A fitted model's guesses (not simulated directly)

CuCdSe in P213, #198, neutral vacancy on the Cu sublattice, Cu-rich
functional: ML-r2SCAN
defect formation enthalpy ΔH_f: -0.1 eV

vanadium difluoride (VF2) in P21/c, #14, neutral vacancy on the F sublattice, F-rich
functional: ML-r2SCAN+U
defect formation enthalpy ΔH_f: 6.4 eV

GaAlP2 in R3m, #160, neutral vacancy on the Ga sublattice, Ga-rich
functional: ML-r2SCAN
defect formation enthalpy ΔH_f: 5.0 eV

H2Te2O3F4 in Fdd2, #43, neutral vacancy on the F sublattice, F-rich
functional: ML-r2SCAN+rVV10
defect formation enthalpy ΔH_f: 4.2 eV

NaZrSnPO6 in P21, #4, neutral vacancy on the O sublattice, O-rich
functional: ML-r2SCAN
defect formation enthalpy ΔH_f: 4.9 eV

Na2PbS2 in C2/c, #15, neutral vacancy on the S sublattice, S-rich
functional: ML-r2SCAN+rVV10
defect formation enthalpy ΔH_f: 3.1 eV

SrTiSiO5 in C2/c, #15, neutral vacancy on the Si sublattice, Si-rich
functional: ML-r2SCAN+U
defect formation enthalpy ΔH_f: 12.6 eV

Ti3PdIn2 in P4/mmm, #123, neutral vacancy on the Pd sublattice, Pd-rich
functional: ML-PBEsol
defect formation enthalpy ΔH_f: 2.4 eV